ML-r2SCAN gives Co₂Mn₂ZrMgSi₂ in Pmn2₁, orthorhombic a VLT (10 nm film) of 21 %. ML-r2SCAN predicts that CuRh₄La₂Sb in R3̄m, rhombohedral has a VLT (10 nm film) of 23 %.